# Predictions of a model fitted to DFT for known or invented materials (not first-principles results)

We ran ML-r²SCAN+rVV10 with HSE06 band edges on Fd-3m Si(100) on Cmcm Sr3Sn2O7(100) and found that its barrier height for holes going from Si to Sr3Sn2O7 is 3.63 eV.
When WS2(0001) deposited on HfS3(001) is calculated with ML-r²SCAN+rVV10 with HSE06 band edges, the barrier height for holes going from WS2 to HfS3 is 1.19 eV.
We ran ML-r²SCAN+rVV10 with HSE06 band edges on Cmcm AgCuS(010) on P4/nmm BaZrN2(001) and found that its barrier height for holes going from AgCuS to BaZrN2 is -0.74 eV.
When SiO2(100) (I-42d) deposited on Li3NbO4(110) is calculated with ML-r²SCAN+rVV10 with HSE06 band edges, the barrier height for holes going from SiO2 to Li3NbO4 is -1.13 eV.